compound; symmetry; theory; spin-orbit-induced spin splitting in the conduction band [meV]
monoclinic Cs₃Se₂H; P2₁/c, monoclinic; ML-r2SCAN + SOC; 0.0
monoclinic InBe₂KF₈; C2/m, monoclinic; ML-r2SCAN + SOC; 0.0